- HfBa$_2$S$_4$ (Pnma), H interstitial defect (H$_{\mathrm{i}}$): ML-DD-RSH-CAM (remark: further charges may be stable) trap level E$_t$ − E$_v$ (0/-) 2.71 eV
- A15 wolfram, dilute Zn impurity: ML-r2SCAN ΔH$_{sol}$ (elemental solute reference) 0.99 eV
- ScRu/diamond(110): ML-r2SCAN interfacial energy per unit area (γ$_{int}$) 3.10 J m-2
- phosphorene monolayer/NbC(100) interface: ML-r2SCAN+rVV10 ideal work of separation (unrelaxed) 0.92 J m-2
- D03 LaMg$_3$(100) deposited on orthorhombic K$_2$Se$_3$(110): ML-r2SCAN+rVV10 with HSE06 band edges (remark: this method failed a lab check) electron barrier height 0.57 eV
- SnCr$_2$HfCaO$_{11}$ (P2$_1$): ML-r2SCAN+rVV10 static dielectric constant κ 10.5
- glassy S$_{0.82}$P$_{0.18}$: ML-r2SCAN+rVV10 (remark: a learned potential made the glass) formation energy per atom -0.07 eV atom⁻¹
- Tl$_2$P$_2$S$_6$ (P2$_1$/c): ML-r2SCAN (remark: without LO-TO splitting) top zone-centre optical mode 624 cm⁻¹